Surrogate-model predictions

We ran surrogate HSE on a vacancy–nickel defect pair (V_O–Ni_i) in monoclinic hafnium(IV) oxide and found that its pair binding energy for neutral defects (positive = bound) is 1.09 eV.